Estimated by a model fitted to DFT

crystal	symmetry	system	functional	remark	result
Al2O3	C2/m	interstitial Sb diffusion, θ-phase, charge +3	ML-estimated r2SCAN	-	activation energy for migration 1.49 eV
TiO2	I41/amd	As_i in the +3 charge state, anatase	ML-predicted HSE06	-	rate-limiting migration barrier 1.41 eV
WS2	P63/mmc	interstitial Si atom, q = -2, bulk 2H	ML-HSE06	-	energy barrier for diffusion (excluding formation) 0.99 eV
rutile SnO2	-	Mo occupying one Sn site adjacent to a vacant Sn site	ML-HSE06	-	binding energy with the Fermi level at the valence band's top 1.38 eV
wurtzite ZnO	-	Sc on Zn's site next to interstitial H	surrogate HSE06	-	binding energy associated with Sc_Zn(+1) + H_i(+1) + 2 e⁻ → Sc_Zn–H_i(0) -0.38 eV
wurtzite BeO	-	nearest-neighbour pair of a single Zn atom replacing Be and one Ga atom in place of a host Be atom	ML-estimated HSE06	shallow levels aren't counted	-3/-5 level, VBM-referenced 9.51 eV
zinc-blende SiGe	F-43m	substitutional N on the Si site and one Cu atom in an interstitial position on neighbouring sites, an ordered alloy	ML-predicted HSE06	-	binding energy with pair and constituents neutral 1.6 eV
bixbyite In2O3	-	first-neighbour pair formed by Nb at a site normally held by In and a single N atom replacing O	ML-HSE06	-	binding energy at E_F = mid-gap 0.32 eV
alpha-quartz SiO2	-	P on Si's site next to interstitial Li	ML-estimated HSE06	shallow levels aren't counted	+2/0 transition level relative to the CBM (downward) 3.47 eV
4H-SiC	-	nearest-neighbor pair of a missing Si atom and a Si atom occupying a C site	ML-HSE06	shallow levels aren't counted	(-1/-2) level measured from the valence band maximum 2.34 eV
Si	-	Ru_Si bound to a nearest-neighbour Si vacancy carrying total charge -1, diamond-cubic	ML-HSE06	-	migration enthalpy 1.59 eV
wurtzite GaN	-	interstitially diffusing P in the +1 charge state	ML-r2SCAN	-	migration barrier 1.18 eV